Approximate values from a learned model for materials that may not exist.

Within ML-r2SCAN, a film of LaPt5 on gallium nitride (10-10) is found to have an interfacial energy of 1.08 J/m^2.

a film of AuSn on gallium antimonide (110) was studied in ML-r2SCAN, where its interfacial energy equals 0.49 J/m^2.

Within ML-r2SCAN, a film of PtIn2 on germanium (110) is found to have an interfacial energy of 0.83 J/m^2.

HfRh on CdZnTe2(110) was studied in ML-r2SCAN, where its interfacial energy equals 0.45 J/m^2.

a film of NiGa on silicon (110) was studied in ML-r2SCAN, where its interfacial energy equals 0.53 J/m^2.

RuAl on AlN(10-10) was studied in ML-r2SCAN, where its interfacial energy equals 2.54 J/m^2.

Within ML-r2SCAN, a film of samarium on SiGe (110) is found to have an interfacial energy of -2.27 J/m^2.

a film of Nb3Ga2 on 3C-SiC (001) was studied in ML-r2SCAN, where its interfacial energy equals 2.24 J/m^2.

YB2 on InGaP2(001) was studied in ML-r2SCAN, where its interfacial energy equals -0.07 J/m^2.

a film of Ti3Au on AlGaN2 (10-10) was studied in ML-r2SCAN, where its interfacial energy equals -0.20 J/m^2.

a film of YCu2 on c-BN (001) was studied in ML-r2SCAN, where its interfacial energy equals 3.08 J/m^2.

Within ML-r2SCAN, Mo2B on β-Ga2O3(001) is found to have an interfacial energy of 2.11 J/m^2.